# A fitted model's guesses for materials that may not exist (not simulated directly)

According to ML-DFT (r2SCAN), nickel containing dissolved silicon at 450 kelvin has a GB segregation free energy of -0.42 eV. At the ML-DFT (r2SCAN) level, Sn solute in hcp Co at 600 K shows a GB segregation free energy of -0.56 eV. According to ML-DFT (r2SCAN), aluminum containing dissolved platinum at 800 kelvin has a GB segregation free energy of -0.56 eV. At the ML-DFT (r2SCAN) level, Ge in Pd at 550 K shows a GB segregation free energy of -0.61 eV. According to ML-DFT (r2SCAN), S in Ta at 900 K has a GB segregation free energy of -2.29 eV. At the ML-DFT (r2SCAN) level, F in Ni at 450 K shows a GB segregation free energy of -1.48 eV. At the ML-DFT (r2SCAN) level, cobalt containing dissolved bismuth at 900 kelvin shows a GB segregation free energy of -1.05 eV. According to ML-DFT (r2SCAN), Tc in Ta at 500 K has a GB segregation free energy of -0.20 eV. At the ML-DFT (r2SCAN) level, Zr in Ti at 900 K shows a GB segregation free energy of -0.16 eV. At the ML-DFT (r2SCAN) level, ruthenium containing dissolved molybdenum at 650 kelvin shows a GB segregation free energy of -0.15 eV. At the ML-DFT (r2SCAN) level, nickel containing dissolved cadmium at 750 kelvin shows a GB segregation free energy of -0.72 eV. According to ML-DFT (r2SCAN), Nb in W at 700 K has a GB segregation free energy of -0.31 eV.